BaSrBeSbAs in #36 / ML-r2SCAN+rVV10 / elastic constant C66: 28 GPa
PdAu2S4 in #130 / ML-DFT-r2SCAN / elastic constant C66: 23 GPa
ZnAl2GeN4 in I-42m / ML-DFT-r2SCAN / elastic constant C66: 161 GPa
Mg2ScSbN4 in #13 / ML-r2SCAN+rVV10 / elastic constant C66: 143 GPa
Mn2V8CrNi6O34 in #6 / ML-r2SCAN+U / elastic constant C66: 52 GPa
Ba3TaP3O in #62 / ML-r2SCAN+rVV10 / elastic constant C66: 17 GPa
Ti10Ni3Sb4P4 in #99 / ML-DFT-r2SCAN / elastic constant C66: 78 GPa
GaSbF4 in P-1 / ML-r2SCAN+U / elastic constant C66: 13 GPa
La2Pd4SiAs3 in #115 / ML-DFT-r2SCAN / elastic constant C66: 35 GPa
MoSiO5 in P4/mnc / ML-DFT-r2SCAN / elastic constant C66: 68 GPa
Cd3Te2Se2 in #12 / ML-r2SCAN+rVV10 / elastic constant C66: 16 GPa
Fe36AgGe16Pt7 in I-42m / ML-DFT-r2SCAN / elastic constant C66: 67 GPa